Sc$_3$InO (space group No. 12)
functional: ML-r²SCAN
RMS Fermi velocity: 2.43 ×10⁵ m/s

AgSb (space group No. 65)
functional: ML-r²SCAN
RMS Fermi velocity: 12.1 ×10⁵ m/s

Ru$_2$Ga$_2$Al (space group No. 139)
functional: ML-r²SCAN
RMS Fermi velocity: 6.26 ×10⁵ m/s

Mg2TaTi2NbPd18 (space group P3m1)
functional: ML-r²SCAN
RMS Fermi velocity: 3.34 ×10⁵ m/s

Ti5Al5Co6NiAg2 (space group R-3m)
functional: ML-r²SCAN
RMS Fermi velocity: 3.25 ×10⁵ m/s

Ni$_7$Sn (space group No. 187)
functional: ML-r²SCAN
RMS Fermi velocity: 2.33 ×10⁵ m/s

Ca$_2$Co$_2$H$_2$N (space group No. 12)
functional: ML-r²SCAN
RMS Fermi velocity: 2.59 ×10⁵ m/s

Mn10Fe15Si13 (space group P-31m)
functional: ML-r²SCAN
RMS Fermi velocity: 1.72 ×10⁵ m/s